Within ML-r²SCAN, Ti3Pd5 on O-terminated diamond(111) is found to have a γ_int of -5.50 J/m^2.
A neutral selenium vacancy in PtAlCrSe4 in Imma, #74 (Se-rich) was studied in ML-r2SCAN+rVV10, where its formation energy equals 2.14 eV.
LaCuTe2 in P21/c, #14 was studied in ML-r²SCAN, where its static dielectric constant κ equals 20.7.
a-Sr42.2Si2.8Ti2.4O52.6 was studied in ML-r2SCAN+rVV10 (remark: a learned potential made the glass), where its modulus of elasticity equals 54 GPa.
Within ML-HSE06, SrCa2(PO4)2 in P1 is found to have an electronic contribution to the dielectric constant of 2.73.
Within ML-HSE06, Al5O4F7 in C2, #5 is found to have an estimated band gap of 7.52 eV.
Within ML-r²SCAN, Cr12Ni3P16Au in Pm, #6 is found to have a shear elastic modulus of 84 GPa.
Within ML-HSE06, ordered Mg0.5Cd0.5As2 in F222, #22 is found to have an estimated band gap of 1.32 eV.
Ag(100) (Fm-3m) on top of CuAlS2(110) (I-42d) was studied in ML-r2SCAN+rVV10 with HSE06 band edges (remark: this method failed a lab check), where its Schottky barrier Φ_n equals 1.73 eV.
Within ML-r2SCAN+rVV10 with HSE06 band edges, the Ag(001)–MgGa2O4(001) interface is found to have a Schottky barrier Φ_n of 1.33 eV.
Within ML-BEEF-vdW, on RPBE's structures, the (130) surface of Mo3CoP3 in Cmcm is found to have a CO adsorption energy (BEEF-vdW) of -1.82 eV.
LaSb5 in P21/m, #11 was studied in ML-r²SCAN (remark: without LO-TO splitting), where its highest phonon wavenumber at q = 0 (without LO–TO splitting) equals 178 cm⁻¹.